Learned estimates of DFT results for materials that may not exist (not calculations)

| Crystal | Symmetry | Case | Method | Lattice thermal conductivity κl in the absence of isotopic disorder [W/m-K] |
|---|---|---|---|---|
| ZrTiGeO6 | Pmn2_1 | at 300 K | ML-r2SCAN meta-GGA | 6 |